Surrogate-model predictions

Q: What does ML-r2SCAN+rVV10 give for C2/c BiVO4(110) on C2/m ZnV2O6(001)?
A: The ideal work of separation is 0.88 J m⁻².

Q: What does ML-r2SCAN+rVV10 give for IrGe(011) (Pnma) on a Ta₃S₂(010) (Aem2) substrate?
A: The ideal work of separation is 0.77 J m⁻².

Task: estimate the ML-r2SCAN+rVV10 result for P63mc CdSe(0001)A on P-3m1 MgI2(0001).
Answer: ideal work of separation 0.17 J m⁻²

Q: What does ML-r2SCAN+rVV10 give for P-6m2 WN(10-10) on Pnma BaBr2(100) (remark: this method failed a lab check: work of separation)?
A: The ideal work of separation is 0.26 J m⁻².

Task: estimate the ML-r2SCAN+rVV10 result for P42/nmc Nb4O5(100) on R-3m TlSbTe2(10-14) (remark: this method failed a lab check: work of separation).
Answer: ideal work of separation 2.13 J m⁻²

Q: What does ML-r2SCAN+rVV10 give for Fd-3m HfMo2(110) on R-3m CdCN2(11-20) (remark: this method failed a lab check: work of separation)?
A: The ideal work of separation is 2.38 J m⁻².

Q: What does ML-r2SCAN+rVV10 give for Al(100) (Fm3̄m) on a ScSe(100) (Fm3̄m) substrate?
A: The ideal work of separation is 1.47 J m⁻².

Q: What does ML-r2SCAN+rVV10 give for Cu₂O(110) (Pn3̄m) on an InF₃(011̄2) (R3̄c) substrate?
A: The ideal work of separation is 0.74 J m⁻².

Q: What does ML-r2SCAN+rVV10 give for Sb₂Se₃(100) (Pnma) on a NaInS₂(101̄4) (R3̄m) substrate?
A: The ideal work of separation is 0.29 J m⁻².

Q: What does ML-r2SCAN+rVV10 give for Fm-3m NbN(100) on Pm-3m SmRh(100)?
A: The ideal work of separation is 2.88 J m⁻².

Q: What does ML-r2SCAN+rVV10 give for Ti(0001) on Ga2O3(0001) (corundum structure) (remark: this method failed a lab check: a work of adhesion's change between two substrates)?
A: The ideal work of separation is 3 J m⁻².

Q: What does ML-r2SCAN+rVV10 give for Hf₃Al₃C₅(0001) (P6₃/mmc) on a Sr₂Nb₅O₉(001) (P4/mmm) substrate?
A: The ideal work of separation is 2.11 J m⁻².

Task: estimate the ML-r2SCAN+rVV10 result for Fm-3m Au(111) on Fm-3m Co2MnGa(111).
Answer: ideal work of separation 3.22 J m⁻²

Q: What does ML-r2SCAN+rVV10 give for RbTbSe₂(101̄4) (R3̄m) on a GaSb(110) (F4̄3m) substrate?
A: The ideal work of separation is 0.39 J m⁻².

Q: What does ML-r2SCAN+rVV10 give for CuBr(100) (F4̄3m) on a CaO(100) (Fm3̄m) substrate?
A: The ideal work of separation is 0.71 J m⁻².

Q: What does ML-r2SCAN+rVV10 give for ThP(100) (Fm3̄m) on a BaTiO₃(100) (P4mm) substrate (remark: this method failed a lab check: work of separation)?
A: The ideal work of separation is 2.82 J m⁻².